# Predictions of a model fitted to DFT for real and hypothetical materials (not calculations)

SnI2 (R-3m, rhombohedral), temp. 300 K by ML-r²SCAN+rVV10 → κ_L (isotopically pure) 0.88 W/m·K
Th3Ge3MoO12 (P1), at 300 K by ML-r²SCAN+U → κ_L (isotopically pure) 3.7 W/m·K
BaCaCuO3 (C2/m, monoclinic), temp. 300 K by ML-DFT (r2SCAN) → κ_L (isotopically pure) 4.7 W/m·K
TiScO4 (C2/m, monoclinic), temp. 300 K by ML-r²SCAN+U → κ_L (isotopically pure) 9.7 W/m·K
LiNbCl6 (Ima2, orthorhombic), temp. 300 K by ML-r²SCAN+rVV10 → κ_L (isotopically pure) 0.82 W/m·K
BaLaScO4 (I4mm, tetragonal) by ML-DFT (r2SCAN) → direction-averaged phonon thermal conductivity of the isotopically pure crystal at 300 K from the Boltzmann transport equation with r2SCAN 3.4 W/m·K
Ca2ZnRhO6 (C2/m, monoclinic), temperature: 300 by ML-DFT (r2SCAN) → direction-averaged phonon thermal conductivity of the isotopically pure crystal at 300 K from the Boltzmann transport equation with r2SCAN 3.5 W/m·K
RbAgCdSe2 (Cmme, orthorhombic), temp. 300 K by ML-DFT (r2SCAN) → κ_L (isotopically pure) 0.47 W/m·K
Nb4AlMoCl3O10 (P-42m), at 300 K by ML-DFT (r2SCAN) → κ_L (isotopically pure) 10.0 W/m·K
CaBi2Ge4O12 (P1, triclinic), temp. 300 K by ML-DFT (r2SCAN) → κ_L (isotopically pure) 1.48 W/m·K
Mg8Be2Zn28CdS39 (C2, monoclinic), temperature: 300 by ML-r²SCAN+rVV10 → direction-averaged phonon thermal conductivity of the isotopically pure crystal at 300 K from the Boltzmann transport equation with r2SCAN 11.4 W/m·K
Cs2Mg4H3N3 (Fdd2, orthorhombic), temp. 300 K by ML-DFT (r2SCAN) → κ_L (isotopically pure) 2.55 W/m·K
Na2NiP (Cmcm) by ML-DFT (r2SCAN) → direction-averaged phonon thermal conductivity of the isotopically pure crystal at 300 K from the Boltzmann transport equation with r2SCAN 2.51 W/m·K
Ca3Nd2Mg3SiO11 (P-1, triclinic), temp. 300 K by ML-DFT (r2SCAN) → κ_L (isotopically pure) 2.28 W/m·K
AgInCr4S8 (F-43m, cubic), temperature: 300 by ML-DFT (r2SCAN) → direction-averaged phonon thermal conductivity of the isotopically pure crystal at 300 K from the Boltzmann transport equation with r2SCAN 8.2 W/m·K
Sr5HgSb2P2S3 (C2/m), at 300 K by ML-r²SCAN+rVV10 → κ_L (isotopically pure) 2.00 W/m·K
MgO3 (Aea2) by ML-DFT (r2SCAN) → direction-averaged phonon thermal conductivity of the isotopically pure crystal at 300 K from the Boltzmann transport equation with r2SCAN 7.7 W/m·K
Ca2OSe (R-3m, rhombohedral), temp. 300 K by ML-r²SCAN+rVV10 → κ_L (isotopically pure) 7.9 W/m·K
Rb2LaS2OF5 (P-6m2), at 300 K by ML-DFT (r2SCAN) → κ_L (isotopically pure) 0.94 W/m·K
B2AsP (I-42d, tetragonal), temperature: 300 by ML-r²SCAN+rVV10 → direction-averaged phonon thermal conductivity of the isotopically pure crystal at 300 K from the Boltzmann transport equation with r2SCAN 290 W/m·K
NaCaGd2Y3O5Br2Cl4 (Cm, monoclinic) by ML-DFT (r2SCAN) → direction-averaged phonon thermal conductivity of the isotopically pure crystal at 300 K from the Boltzmann transport equation with r2SCAN 3.3 W/m·K
BeZn7Se8 (F-43m, cubic) by ML-DFT (r2SCAN) → direction-averaged phonon thermal conductivity of the isotopically pure crystal at 300 K from the Boltzmann transport equation with r2SCAN 15.2 W/m·K
Na5InS4 (P21/m, monoclinic), temp. 300 K by ML-DFT (r2SCAN) → κ_L (isotopically pure) 0.88 W/m·K
ScOF (F-43m, cubic), temperature: 300 by ML-DFT (r2SCAN) → direction-averaged phonon thermal conductivity of the isotopically pure crystal at 300 K from the Boltzmann transport equation with r2SCAN 11.6 W/m·K